Estimates, from a fitted model

# ML-estimated band gap [electronvolts]; ML-estimated tensile modulus [gigapascals]; ML-estimated Hill shear modulus [GPa]; ML-estimated Debye temperature θ_D [K]
RbHgBr3 3.02 22.2 8.5 127
Mg2SO 5.22 161 65 609
GeOs0.94Ru0.06 [P213, cubic] 0.36 194 73 304
RbCl0.05Br0.95 7.03 16.7 6.6 137
CsPr0.2La0.8ZnTe3 1.91 28.1 11.2 141
In0.1Al0.68As0.32P0.9 1.33 106 42.5 396
Ga4CdP4S 2.25 114 44.2 371
PrTe6P2Au 0.85 35.7 14.0 151